# Properties predicted by machine learning for real and hypothetical materials (not first-principles results)

ML-r²SCAN predicts that Cu4PtPd3 (P4/mmm, tetragonal) has an elastic constant (C13) of 175 GPa.

ML-r²SCAN predicts that Zn2Ag2La (I4/mmm, tetragonal) has an elastic constant (C13) of 72 GPa.

ML-r²SCAN predicts that RhMg3O (Cmcm, orthorhombic) has an elastic constant (C13) of 55 GPa.

ML-r²SCAN gives MgCuF4 (C2/c, monoclinic) an elastic constant (C13) of 58 GPa.